These calculated values have been blurred a little, so none is exact

1. zinc-blende boron nitride, vacancy-mediated lanthanum diffusion on the boron sublattice, 3- charge state: approximate r2SCAN migration barrier (in all three dimensions) 4.89 eV